Estimates from a network trained on simulations for real and hypothetical materials.

[ML-r²SCAN] a-ZrO₂ with a Ta₃Ag metal gate (remark: a learned potential made the glass): rigid work of separation = 2.04 J m⁻²
[ML-r²SCAN+rVV10] Ta₂Te₃ (2L) (remark: this method failed a lab check): separation energy per unit area = 0.352 J m⁻²